A machine-learned model estimated all of the following values to approximate the stated functional; they are not calculations or measurements. Some random noise has been added.

Q: What is the estimated r2SCAN+rVV10 work of separation for the TiN(001)/ζ-Fe2N-type Mo2C(111) stack with O at an areal density of 6.8 nm^-2 between the layers (remark: this method has passed no lab check, and failed one on pairs that react)? A: about 1.5 J/m2.
The value we adopt for the estimated r2SCAN best-site segregation energy of one Mn atom in an interstitial position at an interface site in the Nb3Pt (relaxed from COD 1538015)/Si(110) stack (remark: an idealized interface) is -2.3 eV.
Estimated r2SCAN predicts the dopant segregation energy (positive if the dopant prefers the semiconductor interior to every interface site) for Sb substituting for Si in the interfacial region of amorphous In0.9P0.1O1.6/Si(001) (remark: an idealized interface; a learned potential made the glass) to be about -0.4 eV.
The neutral-pair binding energy (positive when the pair is more stable than its separate neutral parts) obtained with estimated HSE06 for a pair of adjacent defects in Ge comprising the N_Ge substitutional defect and one Ru atom in an interstitial position is 1.6 eV.
Within estimated r2SCAN+rVV10, the relaxed separation energy per unit area for Pd(001) deposited over H impurities at 7.1e14 cm⁻² on rutile-type RuO2(110) (remark: this method has passed no lab check, and failed one on pairs that react) comes to 1.63 J/m².
The estimated r2SCAN prediction for the energy of segregation (dopant at the optimal interface site minus dopant in the semiconductor) of GdSi on SiGe(110) with a single Al atom replacing Si at the interface (remark: an idealized interface) is -0.4 eV.
We report the estimated HSE06 defect-pair binding energy for the Au interstitial in the first coordination shell of interstitial Co in HfZrO4 (remark: all defects neutral) as about 2.58 eV.
The estimated r2SCAN prediction for the relaxed adhesion energy (work per area to split the interface, minimized over which surface keeps the impurity) of a layer of Cu(001) on a substrate of baddeleyite-type ZrO2(-111) with O at a dose of 5.6e14 cm^-2 sandwiched between them (remark: not checked against measurements) is 0.8 J/m2.
Result for the RuAl(110)/Re-ended rhenium diboride-type ReB2(0001) boundary decorated with 9.8e14 atoms/cm² of S (remark: this method has passed no lab check, and failed one on pairs that react), estimated r2SCAN+rVV10 level, interfacial work of separation (both surfaces relaxed, impurity retained by the one that binds it more strongly): about 1.6 J/m².
For Mo(110) in contact with TaN-ended Ta2N(11-21) (ε-Fe2N structure) across an interface containing 9.8 atoms/nm² of H (remark: not checked against measurements), estimated r2SCAN gives the separation energy per unit area (after relaxation, impurity kept on the side that minimizes the energy) as 3.0 J/m2.
[estimated HSE06] The neutral complex binding energy for the nearest-neighbour configuration of W substituting for Sn and W occupying one Sn site in SnO2 (P42/mnm) is about -0.7 eV.
Question: For a complex of F substituting for Si and a single Mn atom replacing Si at nearest-neighbour separation in Si (Fd-3m), what is the binding energy (separated minus paired, all defects neutral) in estimated HSE06? Answer: 2.03 eV.
At the estimated r2SCAN+rVV10 level, the film-substrate work of separation (including relaxation, with the impurity remaining on the surface where it is more stable) for a layer of Ag(111) on a substrate of Si-ended V3Si(111) (A15 structure) with a sheet density of 4.4e14 F atoms per cm² sandwiched between them (remark: this method has passed no lab check, and failed one on pairs that react) is about 1.0 J/m2.
For K(110) bonded to Ta-ended TaN(0001) (tungsten carbide structure) with 6.7 atoms/nm² of O in between (remark: this method has passed no lab check, and failed one on pairs that react), estimated r2SCAN+rVV10 gives the interfacial work of separation (both surfaces relaxed, impurity retained by the one that binds it more strongly) as about 1.1 J/m².
Applied to the 1NN complex of one Ga atom in place of a host Si atom with one Fe atom in place of a host Si atom in SiGe (F-43m), estimated HSE06 gives the neutral complex binding energy as 0.37 eV.
Going by estimated HSE06, the pair binding energy (energy of the isolated neutral defects minus that of the neutral pair) for interstitial Mn directly beside an interstitial Pt atom in InGaZnO4 (P2/m) should be 1.3 eV.
